Task: estimate the ML-r2SCAN and r2SCAN+rVV10 result for Mn3C6N8S3 (space group P-6).
Answer: static k value 6.1